| compound | method | remark | result |
|---|---|---|---|
| GaAsP (P fraction 0.125)/In₀.₁₂₅Al₀.₀₆₂₅Ga₀.₈₁₂₅As heterostructure (substrate: GaAs(001)) | ML-HSE06+SOC | this method failed a lab check | conduction band offset (In₀.₁₂₅Al₀.₀₆₂₅Ga₀.₈₁₂₅As relative to GaAs₀.₈₇₅P₀.₁₂₅) -0.16 eV |
| In0.3125Al0.6875P/In0.25Al0.6875Ga0.0625P on GaP(001) | ML-HSE06+SOC | this method failed a lab check | conduction band offset (In₀.₂₅Al₀.₆₈₇₅Ga₀.₀₆₂₅P relative to In₀.₃₁₂₅Al₀.₆₈₇₅P) 0.02 eV |
| GaAs/Al₀.₃₁₂₅Ga₀.₆₈₇₅As₀.₂₅P₀.₇₅ heterostructure (substrate: GaAs(001)) | ML-HSE06+SOC | this method failed a lab check | conduction band offset (Al₀.₃₁₂₅Ga₀.₆₈₇₅As₀.₂₅P₀.₇₅ relative to GaAs) 0.07 eV |
| SiGe (Ge fraction 0.25)/SiGe (Ge fraction 0.6875) heterostructure (substrate: Ge(110)) | ML-HSE06+SOC | this method failed a lab check | conduction band offset (Si₀.₃₁₂₅Ge₀.₆₈₇₅ relative to Si₀.₇₅Ge₀.₂₅) 0.27 eV |